- AgFe(AsO4)F (space group C2/c), at 300 K: ML-r²SCAN isotopically pure lattice thermal conductivity 1.78 W/(m K)
- B3VO7 (space group R3m), temperature: 300 K: ML-r²SCAN isotopically pure lattice thermal conductivity 5.6 W/(m K)
- Tl2InBr5 (space group I4mm), temperature: 300 K: ML-r2SCAN+rVV10 isotopically pure lattice thermal conductivity 0.269 W/(m K)
- BSe (space group P-6m2), temperature: 300 K: ML-r2SCAN+rVV10 isotopically pure lattice thermal conductivity 127 W/(m K)